Crystal; Space group; Method; Result
In8Ga3SbAs9P; P-1; ML-r²SCAN shifted to the HSE06 gap; birefringence at long wavelengths 0.049
Al7Zn5; Pm; ML-DFT-r2SCAN; resistivity times mean free path along best axis 6.69 ×10⁻¹⁶ Ω m²